# Predictions of a model fitted to DFT for real and hypothetical materials (not first-principles results)

ML-r2SCAN+rVV10 run on monolayer GaTe on Sb(0001) finished: unrelaxed work of separation W_sep = 0.2 J m-2
ML-r2SCAN+rVV10 run on monolayer SnSe on TiN(110) finished: unrelaxed work of separation W_sep = 3.1 J m-2
ML-r2SCAN+rVV10 run on V (110)/1L-BiOI finished: unrelaxed work of separation W_sep = 1.0 J m-2
ML-r2SCAN+rVV10 run on Ir (110)/1L-InSe finished: unrelaxed work of separation W_sep = 2.1 J m-2
ML-r2SCAN+rVV10 run on Ru (10-11)/1L-h-BN finished: unrelaxed work of separation W_sep = 0.7 J m-2
ML-r2SCAN+rVV10 run on monolayer WSi2N4 on Cu(111) finished: unrelaxed work of separation W_sep = 0.4 J m-2
ML-r2SCAN+rVV10 run on Pt (111)/1L-GaS finished: unrelaxed work of separation W_sep = 0.8 J m-2
ML-r2SCAN+rVV10 run on Cr (110)/1L-ZrS2 finished: unrelaxed work of separation W_sep = 2.9 J m-2
ML-r2SCAN+rVV10 run on NbS2/1L-phosphorene finished: unrelaxed work of separation W_sep = 0.4 J m-2
ML-r2SCAN+rVV10 run on HfN (100)/1L-ZrNCl finished: unrelaxed work of separation W_sep = 1.5 J m-2
ML-r2SCAN+rVV10 run on Pt (111)/1L-PdS2 finished: unrelaxed work of separation W_sep = 1.5 J m-2
ML-r2SCAN+rVV10 run on Tl (10-10)/1L-GaS finished: unrelaxed work of separation W_sep = 0.3 J m-2